# A fitted model's guesses (not first-principles results)

Crystal  Symmetry  Functional  Remark  Highest zone-center phonon [cm-1]
Li16Hf8WMo7O48  P1  ML-PBEsol+U  without LO-TO splitting  910